Ga4Pt3Ag in Imm2, orthorhombic | ML-DFT-r2SCAN | plasma frequency 5.44 eV
a-(Al2O3)0.538(TeO2)0.462 | ML-r2SCAN with HSE06's shift (remark: a learned potential made the glass; this method failed a lab check) | estimated Tauc gap 4.11 eV
Zn(0001)/MoB(110) | ML-r2SCAN+rVV10 (remark: this method failed a lab check) | work of separation 2.25 J/m²
TiCu3 in Pm-3m, cubic, vacancy-mediated copper self-diffusion, path: the easiest | ML-r2SCAN on a learned potential's paths | migration barrier 0.60 eV
HfMnZn2 in Pmn21, orthorhombic | ML-DFT-r2SCAN | shear modulus 56 GPa
LiAc2InS5 in P42/nmc, tetragonal | ML-DFT-HSE06 | estimated band gap 2.54 eV
AuIn5Se4S4 in Cmm2, orthorhombic | ML-r2SCAN+rVV10 | estimated band gap 0.55 eV
monolayer ZrS3 on Bi(01-12) | ML-r2SCAN+rVV10 with HSE06 band edges (remark: this method failed a lab check) | electron barrier 0.11 eV
Gd7USn16O32 in P1, triclinic | ML-DFT-HSE06 | estimated band gap 1.83 eV
Sn11Mn6O3 in I4/mcm, tetragonal, single Sn ↔ Mn site swap, charge: 0 | ML-DFT-r2SCAN | energy to exchange two nearby atoms 1.02 eV
wurtzstannite Cu2ZnSnS4, point defect Sb_Sn | ML-r2SCAN with HSE06 band edges (remark: further charges may be stable) | transition level above valence band (0/-1) 0.90 eV
(101) Hf6As2O surface in C2/m, monoclinic | ML-RPBE | adsorption energy of H by RPBE -1.08 eV
(101) In2BiSb surface in I-42d, tetragonal | ML-RPBE | adsorption energy of CO by RPBE -0.06 eV
Sc2H2I3Cl in P3m1, trigonal | ML-r2SCAN+rVV10 | hole mass 0.97 m_e
SrMg2S3 in P-3m1, trigonal, point defect V_S, at the chemical potential limit most favorable to the defect | ML-r2SCAN with HSE06 band edges (remark: further charges may be stable) | formation energy with Fermi level in mid gap -0.22 eV
BaY2Se4 in Pmm2, orthorhombic, 300 K | ML-r2SCAN+rVV10 | isotopically pure lattice thermal conductivity 2.57 W/(m K)
Na2Si2O5 in I41, neutral O vacancy, O-rich | ML-DFT-r2SCAN | defect formation energy 5.52 eV
(001) Li5TaO5 surface in C2/m, monoclinic | ML-DFT-r2SCAN | ionization potential 4.59 eV
BaTi0.5Ge0.5O3/Ba0.5Pb0.5SnO3 on SrHf0.25Ti0.75O3(001) | an ML model of a dielectric-dependent hybrid + spin-orbit coupling (remark: this method failed a lab check) | electron barrier from the first layer into the second -1.14 eV
CoIr2Ge4 in C2/m, monoclinic | ML-DFT-r2SCAN | shear modulus 64 GPa
Sc12Cl19N5O2 in P-1, triclinic | ML-DFT-HSE06 | estimated band gap 3.58 eV
FeAlO2(OH)2 in Pnma, orthorhombic, point defect Li_H | ML-r2SCAN with HSE06 band edges (remark: further charges may be stable) | transition level above valence band (0/-1) 2.98 eV
TaNbSn3Se10 in P312, trigonal | ML-DFT-HSE06 | estimated band gap 0.00 eV
CeInBi3Sb3Te12 in C2, I on Te's site | ML-r2SCAN with HSE06 band edges (remark: further charges may be stable) | transition level above valence band (+1/0) 0.80 eV
stack with a mixed oxide of neodymium (50%) and scandium (50%) between amorphous SiO2 and amorphous HfO2 at a coverage of 3.6×10¹⁴ cations/cm² | ML-DFT-r2SCAN (remark: a learned potential made the glass; this method failed a lab check; the HfO2 is largely crystalline) | threshold shift -0.381 V
orthorhombic Te2SO7(010)/cubic Sn(100) junction | ML-r2SCAN+rVV10 (remark: this method failed a lab check) | work of separation 0.23 J/m²
LaAl2NiPd10Au2 in F-43m, cubic | ML-DFT-r2SCAN | energy of formation -0.48 eV per atom
Ga3In4Ag2 in C2/m, monoclinic | ML-DFT-r2SCAN | energy of formation 0.07 eV per atom
Cmcm Fe3Al2Si4(010) on Pnnm PtGe2(101) | ML-r2SCAN+rVV10 (remark: this method failed a lab check) | work of separation 2.85 J/m²
a-(Bi2O3)0.274(SiO2)0.519(La2O3)0.207 | ML-DFT-r2SCAN (remark: a learned potential made the glass) | static dielectric constant 17.3
K2MgCo2 in Immm, orthorhombic | ML-DFT-r2SCAN | energy of formation 0.26 eV per atom
Li4PbO4 in Cmcm, orthorhombic | ML-DFT-r2SCAN | shear modulus 38.5 GPa